Surrogate-model predictions

ML-r2SCAN+rVV10 run on Fm-3m Rb2SnCl6(111) on Fm-3m Cs2TeCl6(111) finished: interface separation energy = 0.3 J m⁻²
ML-r2SCAN+rVV10 run on RuSi(100)/MgWO4(010) stack finished: interface separation energy = 0.93 J m⁻²
ML-r2SCAN+rVV10 run on Ti2Se(010)/bcc W(111) stack finished: interface separation energy = 3.99 J m⁻²
ML-r2SCAN+rVV10 run on Mo2N(001)/HfS2(0001) stack (remark: this method failed a lab check: work of separation) finished: interface separation energy = 1.44 J m⁻²
ML-r2SCAN+rVV10 run on YPt2(111)/Ir(111) stack finished: interface separation energy = 4.34 J m⁻²
ML-r2SCAN+rVV10 run on TiW(111) [bcc (111)]/V6C5(0001) stack finished: interface separation energy = 5.11 J m⁻²
ML-r2SCAN+rVV10 run on Hf3Te2(001)/rhombohedral LaAlO3(01-12) stack (remark: this method failed a lab check: work of separation) finished: interface separation energy = 0.37 J m⁻²
ML-r2SCAN+rVV10 run on TiSi2(010) [Cmcm]/Co2Si(101) stack finished: interface separation energy = 4.55 J m⁻²
ML-r2SCAN+rVV10 run on TmIn3(110)/K(110) stack finished: interface separation energy = 0.95 J m⁻²
ML-r2SCAN+rVV10 run on Ir(100)/LiF(100) stack (remark: this method failed a lab check: work of separation) finished: interface separation energy = 0.49 J m⁻²
ML-r2SCAN+rVV10 run on YMg(110)/Ca3Ti2O7(100) stack (remark: this method failed a lab check: work of separation) finished: interface separation energy = 1.14 J m⁻²
ML-r2SCAN+rVV10 run on RuAl(110)–B-terminated aluminium diboride-structured ScB2(0001) interface (remark: this method has passed no lab check, and failed one on pairs that react) finished: work of interfacial separation per unit area = 5.12 J m⁻²
ML-r2SCAN+rVV10 run on MnPd(110)/ZrTe2(0001) stack finished: interface separation energy = 1.14 J m⁻²
ML-r2SCAN+rVV10 run on Nb(110)/Hf3Te2(001) stack finished: interface separation energy = 1.76 J m⁻²
ML-r2SCAN+rVV10 run on Cmcm YGe(010) on F-43m ZnS(110) (remark: this method failed a lab check: work of separation) finished: interface separation energy = 1.15 J m⁻²
ML-r2SCAN+rVV10 run on ScSe(100)/TaN(10-11) [P-6m2] stack finished: interface separation energy = 2.57 J m⁻²